ML-r²SCAN and r²SCAN+rVV10 predicts that AuInTe [Pnma] has an ε_∞ of 23. ML-HSE06 predicts that CdBiAlO4 [P4122] has an ε_∞ of 4.5. ML-HSE06 predicts that BaRaVWO6 [P-1] has an ε_∞ of 6.3. ML-r²SCAN predicts that SrLi5CaFeSi3O12 [Pbcm] has a clamped-ion permittivity ε_∞ computed with the r2SCAN functional of 3.0. ML-HSE06 gives WPSe3 [R-3] an ε_∞ of 10. ML-HSE06 gives Sc3Si2O8I [C2/c] an ε_∞ of 3.7. ML-HSE06 gives Pb4IF7 [Cmcm] an ε_∞ of 3.8. ML-HSEsol predicts that KNiNb4P2S20 [P1] has an ε_∞ of 5.8.